Estimates from a network trained on simulations for materials that may not exist.

ML-r²SCAN shifted to the HSE06 gap predicts that Pm2Ti2O7 (space group P21) has a direct absorption edge (α = 10 μm⁻¹) of 5.00 eV.